To the reader: each result here is what a machine-learned model estimates the named functional would give, not a calculation or measurement. Some random noise has been added.

Modelling Bi (0001) on tungsten carbide-type TaN (10-10) with 7.9e14 H atoms per square centimetre where the two meet (remark: not checked against measurements) with ML-r²SCAN, one finds that the relaxed adhesion energy (work per area to split the interface, minimized over which surface keeps the impurity) is about 0.0 J/m^2.
The short answer is that the ML-r²SCAN+rVV10 relaxed separation work (lower of the values for leaving the impurity on the film or on the substrate) for the Sr (111)/Ta<sub>2</sub>C (01-11) stack with 10.0 H atoms per square nanometre between the layers (remark: this method has passed no lab check, and failed one on pairs that react) is 1.6 J/m^2.
We consider a layer of Rh (111) on a substrate of TiSi (110) with a sheet density of 1.2e15 C atoms per cm² sandwiched between them (remark: this method has passed no lab check, and failed one on pairs that react), for which the ML-r²SCAN+rVV10 relaxed work of separation is 2.8 J/m^2.
Next is an interface holding B at a dose of 1.4e15 cm^-2 between Ag (111) and OsB<sub>2</sub> (210) (remark: this method has passed no lab check, and failed one on pairs that react), where ML-r²SCAN+rVV10 puts the interfacial work of separation (both surfaces relaxed, impurity retained by the one that binds it more strongly) at about 1.5 J/m^2.
